# ML estimates for possibly hypothetical materials

ML-HSE06+SOC run on In0.625Al0.0625Ga0.3125As0.625P0.375/In0.625Al0.375As0.625P0.375 on In0.5Al0.5As0.75Sb0.25(001) (remark: this method failed a lab check) finished: band offset VBM(In₀.₆₂₅Al₀.₀₆₂₅Ga₀.₃₁₂₅As₀.₆₂₅P₀.₃₇₅) − VBM(In₀.₆₂₅Al₀.₃₇₅As₀.₆₂₅P₀.₃₇₅) = 0.2 eV
ML-HSE06+SOC run on In₀.₁₈₇₅Al₀.₀₆₂₅Ga₀.₇₅Sb–AlSb heterointerface, strained to In₀.₃₇₅Al₀.₆₂₅Sb (001) (remark: this method failed a lab check) finished: band offset VBM(In₀.₁₈₇₅Al₀.₀₆₂₅Ga₀.₇₅Sb) − VBM(AlSb) = 0.4 eV
ML-HSE06+SOC run on AlAs–GaAsSb (31.25% Sb) heterointerface, strained to GaSb (001) (remark: this method failed a lab check) finished: band offset VBM(AlAs) − VBM(GaAs₀.₆₈₇₅Sb₀.₃₁₂₅) = -0.7 eV
ML-HSE06+SOC run on AlAsSb (81.25% Sb)–InAlAs (75% In) heterointerface, strained to InAs (001) (remark: this method failed a lab check) finished: band offset VBM(AlAs₀.₁₈₇₅Sb₀.₈₁₂₅) − VBM(In₀.₇₅Al₀.₂₅As) = 0.2 eV
ML-HSE06+SOC run on Zn0.6875Mg0.3125S0.625Te0.375/Si0.96875Ge0.03125 on MgS0.6875Se0.3125(110) (remark: this method failed a lab check) finished: band offset VBM(Zn₀.₆₈₇₅Mg₀.₃₁₂₅S₀.₆₂₅Te₀.₃₇₅) − VBM(Si₀.₉₆₈₇₅Ge₀.₀₃₁₂₅) = -0.7 eV
ML-HSE06+SOC run on AlP–InAlAs (62.5% In) heterointerface, strained to GaAs (001) (remark: this method failed a lab check) finished: band offset VBM(AlP) − VBM(In₀.₆₂₅Al₀.₃₇₅As) = -0.9 eV
ML-HSE06+SOC run on In₀.₁₈₇₅Al₀.₈₁₂₅As₀.₇₅P₀.₂₅–In₀.₃₇₅Ga₀.₆₂₅As₀.₃₁₂₅P₀.₆₈₇₅ heterointerface, strained to GaAs (001) (remark: this method failed a lab check) finished: band offset VBM(In₀.₁₈₇₅Al₀.₈₁₂₅As₀.₇₅P₀.₂₅) − VBM(In₀.₃₇₅Ga₀.₆₂₅As₀.₃₁₂₅P₀.₆₈₇₅) = -0.2 eV
ML-HSE06+SOC run on InAlSb (18.75% In)–In₀.₆₂₅Al₀.₃₇₅As₀.₈₁₂₅Sb₀.₁₈₇₅ heterointerface, strained to GaSb (001) (remark: this method failed a lab check) finished: band offset VBM(In₀.₁₈₇₅Al₀.₈₁₂₅Sb) − VBM(In₀.₆₂₅Al₀.₃₇₅As₀.₈₁₂₅Sb₀.₁₈₇₅) = 0.3 eV
ML-HSE06+SOC run on In₀.₁₂₅Ga₀.₈₇₅As₀.₈₁₂₅P₀.₁₈₇₅–MgSSe (18.75% Se) heterointerface, strained to GaAs (001) (remark: this method failed a lab check) finished: band offset VBM(In₀.₁₂₅Ga₀.₈₇₅As₀.₈₁₂₅P₀.₁₈₇₅) − VBM(MgS₀.₈₁₂₅Se₀.₁₈₇₅) = 2.2 eV
ML-HSE06+SOC run on Al₀.₂₅Ga₀.₇₅As₀.₇₅P₀.₂₅–AlGaAs (31.25% Al) heterointerface, strained to Ge (110) (remark: this method failed a lab check) finished: band offset VBM(Al₀.₂₅Ga₀.₇₅As₀.₇₅P₀.₂₅) − VBM(Al₀.₃₁₂₅Ga₀.₆₈₇₅As) = 0.0 eV
ML-HSE06+SOC run on SiGe (25% Ge)–GeSn (9.375% Sn) heterointerface, strained to Ge (001) (remark: this method failed a lab check) finished: band offset VBM(Si₀.₇₅Ge₀.₂₅) − VBM(Ge₀.₉₀₆₂₅Sn₀.₀₉₃₇₅) = -0.6 eV
ML-HSE06+SOC run on In0.3125Ga0.6875As/Al0.875Ga0.125As0.1875P0.8125 on In0.4375Ga0.5625As(001) (remark: this method failed a lab check) finished: band offset VBM(In₀.₃₁₂₅Ga₀.₆₈₇₅As) − VBM(Al₀.₈₇₅Ga₀.₁₂₅As₀.₁₈₇₅P₀.₈₁₂₅) = 0.6 eV